Machine-learning estimates, not calculations

elemental silicon-I, P_Si–Cuᵢ pair | ML-hybrid DFT (HSE06) | complex binding energy (Fermi energy at mid-gap, isolated defects minus complex) -0.41 eV
beta-gallia (C2/m, #12), Liᵢ–Oᵢ pair | surrogate hybrid DFT (HSE06) | complex binding energy (neutral defects, isolated defects minus complex) 1.56 eV
4H-carborundum, B_Si–Nᵢ pair | ML-estimated hybrid DFT (HSE06) | complex binding energy (Fermi energy at mid-gap, isolated defects minus complex) 1.66 eV
alpha-stannous oxide (P4/nmm, #129), Cl_O–K_Sn pair | ML-hybrid DFT (HSE06) | complex binding energy ((Cl_O–K_Sn) (q = 0) formed from Cl_O (q = +1) + K_Sn (q = -1), isolated defects minus complex) 0.37 eV
c-indium sesquioxide, Sn_In–Cᵢ pair | ML-predicted hybrid DFT (HSE06) | complex binding energy ((Sn_In–Cᵢ) (q = +1) formed from Sn_In (q = +1) + Cᵢ (q = 0), isolated defects minus complex) 0.21 eV
alpha-quartz silicon dioxide (P3₂21, #154), V_O–Kᵢ pair | estimated hybrid DFT (HSE06) | complex binding energy (neutral defects, isolated defects minus complex) 1.57 eV
hafnium zirconate (Pc, #7), Re_Hf–Se_O pair, an ordered alloy | estimated hybrid DFT (HSE06) | complex binding energy (neutral defects, isolated defects minus complex) 0.71 eV
h-boron nitride (P6₃/mmc, #194), B_N–Feᵢ pair | ML-estimated hybrid DFT (HSE06) | complex binding energy ((B_N–Feᵢ) (q = -2) formed from B_N (q = -2) + Feᵢ (q = 0), isolated defects minus complex) 1.9 eV
ceria (cerium(IV) oxide) (Fm3̄m, #225), C_Ce–Sr_Ce pair | ML-estimated hybrid DFT (HSE06) | complex binding energy ((C_Ce–Sr_Ce) (q = +1) formed from C_Ce (q = +1) + Sr_Ce (q = 0), isolated defects minus complex) 1.44 eV
baddeleyite-type hafnium dioxide, Mo_Hf–Sr_Hf pair | surrogate hybrid DFT (HSE06) | complex binding energy (neutral defects, isolated defects minus complex) 4.6 eV
zinc-blende SiGe (F-43m), Bi on Ge's site next to interstitial N, an ordered alloy | surrogate hybrid DFT (HSE06) | complex binding energy ((Bi_Ge–Nᵢ) (q = 0) formed from Bi_Ge (q = +1) + Nᵢ (q = -1), isolated defects minus complex) 0.63 eV
α-aluminium oxide, Sc_Al–Mnᵢ pair | ML-estimated hybrid DFT (HSE06) | complex binding energy (Fermi energy at the valence band edge, isolated defects minus complex) -0.04 eV
rutile GeO2 (P42/mnm), Fe on Ge's site next to interstitial H | ML-predicted hybrid DFT (HSE06) | complex binding energy ((Fe_Ge–Hᵢ) (q = +2) formed from Fe_Ge (q = +1) + Hᵢ (q = +1), isolated defects minus complex) -0.23 eV
disilicon dinitride oxide (Cmc2₁, #36), S_O–Liᵢ pair | ML-predicted hybrid DFT (HSE06) | complex binding energy (Fermi energy at mid-gap, isolated defects minus complex) 0.21 eV
wurtzite AlN (P63mc), Mn on Al's site next to a vacancy of Al | estimated hybrid DFT (HSE06) | complex binding energy ((Mn_Al–V_Al) (q = +2) formed from Mn_Al (q = +1) + V_Al (q = +1), isolated defects minus complex) 0.38 eV
2H-tungsten disulphide (P6₃/mmc, #194), C_W–Ti_W pair | estimated hybrid DFT (HSE06) | complex binding energy ((C_W–Ti_W) (q = 0) formed from C_W (q = 0) + Ti_W (q = 0), isolated defects minus complex) 0.42 eV
rutile stannic oxide, F_O–Cᵢ pair | estimated hybrid DFT (HSE06) | complex binding energy (neutral defects, isolated defects minus complex) 0.52 eV
monoclinic ZrO2 (P21/c), Mg on Zr's site next to interstitial Cl | surrogate hybrid DFT (HSE06) | complex binding energy ((Mg_Zr–Clᵢ) (q = -2) formed from Mg_Zr (q = -2) + Clᵢ (q = 0), isolated defects minus complex) 0.8 eV
CuAu-type InGaAs₂, Na_Ga–Naᵢ pair, an ordered alloy | surrogate hybrid DFT (HSE06) | complex binding energy ((Na_Ga–Naᵢ) (q = -1) formed from Na_Ga (q = -2) + Naᵢ (q = +1), isolated defects minus complex) 0.8 eV
rhombohedral perovskite lanthanum aluminum oxide, Cd_La–Si_O pair | ML-hybrid DFT (HSE06) | complex binding energy (Fermi energy at mid-gap, isolated defects minus complex) 1.42 eV
gallium(III) antimonide-I, I_Sb–V_Sb pair | ML-estimated hybrid DFT (HSE06) | complex binding energy ((I_Sb–V_Sb) (q = +1) formed from I_Sb (q = +2) + V_Sb (q = -1), isolated defects minus complex) 0.89 eV
zinc-blende GaAs (F-43m), Sn on Ga's site next to interstitial N | ML-hybrid DFT (HSE06) | complex binding energy ((Sn_Ga–Nᵢ) (q = 0) formed from Sn_Ga (q = +1) + Nᵢ (q = -1), isolated defects minus complex) 0.54 eV
indium gallium zinc oxide (P2/m, #10), F_O–Sr_In pair, an ordered alloy | surrogate hybrid DFT (HSE06) | complex binding energy (neutral defects, isolated defects minus complex) 3.19 eV
cubic indium(III) phosphide (F4̄3m, #216), Hf_In–Cᵢ pair | ML-estimated hybrid DFT (HSE06) | complex binding energy ((Hf_In–Cᵢ) (q = 0) formed from Hf_In (q = +1) + Cᵢ (q = -1), isolated defects minus complex) 0.81 eV
diamond (carbon), As_C–F_C pair | ML-estimated hybrid DFT (HSE06) | complex binding energy (neutral defects, isolated defects minus complex) 5.73 eV
wurtzite GaN (P63mc), Sc on Ga's site next to Y on Ga's site | surrogate hybrid DFT (HSE06) | complex binding energy (Fermi energy at mid-gap, isolated defects minus complex) 0 eV
diamond-cubic germanium (Fd3̄m, #227), Na_Ge–Si_Ge pair | ML-hybrid DFT (HSE06) | complex binding energy ((Na_Ge–Si_Ge) (q = -1) formed from Na_Ge (q = -1) + Si_Ge (q = 0), isolated defects minus complex) 0.17 eV
cubic boron monoarsenide, Fe_B–P_B pair | estimated hybrid DFT (HSE06) | complex binding energy ((Fe_B–P_B) (q = -1) formed from Fe_B (q = -1) + P_B (q = 0), isolated defects minus complex) 0.3 eV
2H-tungsten(IV) selenide, P_W–Niᵢ pair | estimated hybrid DFT (HSE06) | complex binding energy ((P_W–Niᵢ) (q = -1) formed from P_W (q = -1) + Niᵢ (q = 0), isolated defects minus complex) 0.36 eV
wurtzite ZnO, B on Zn's site next to Ga on Zn's site | ML-predicted hybrid DFT (HSE06) | complex binding energy ((B_Zn–Ga_Zn) (q = +2) formed from B_Zn (q = +1) + Ga_Zn (q = +1), isolated defects minus complex) -0.47 eV
beta-trisilicon tetranitride, P_Si–Te_N pair | ML-estimated hybrid DFT (HSE06) | complex binding energy (neutral defects, isolated defects minus complex) 4 eV
hafnon (hafnium orthosilicate), Ge_Si–Hᵢ pair | ML-hybrid DFT (HSE06) | complex binding energy ((Ge_Si–Hᵢ) (q = +1) formed from Ge_Si (q = 0) + Hᵢ (q = +1), isolated defects minus complex) 0.18 eV